Properties predicted by machine learning (not calculations)

ML-DFT-r2SCAN run on SmPtPb [P63/mmc, hexagonal] finished: optical reflectivity R at 650 nm = 52.3 %
ML-DFT-r2SCAN run on CaAu4Sc2 [C2/m, monoclinic] finished: optical reflectivity R at 650 nm = 51.6 %
ML-DFT-r2SCAN run on Y2Cd6Fe [P-3m1, trigonal] finished: optical reflectivity R at 650 nm = 61.4 %
ML-DFT-r2SCAN run on Zr3TiTe4 [Pmn21] finished: optical reflectivity R at 650 nm = 46.3 %
ML-r2SCAN+rVV10 run on La4YBiAsS3 [P4/mmm] finished: optical reflectivity R at 650 nm = 20.6 %
ML-DFT-r2SCAN run on Ca2Ir [Cmcm] finished: optical reflectivity R at 650 nm = 48.5 %
ML-DFT-r2SCAN run on La2NiIr3Sn4 [P-4m2, tetragonal] finished: optical reflectivity R at 650 nm = 51.0 %
ML-DFT-r2SCAN run on La2Ga2Pd [P4/mbm, tetragonal] finished: optical reflectivity R at 650 nm = 56.5 %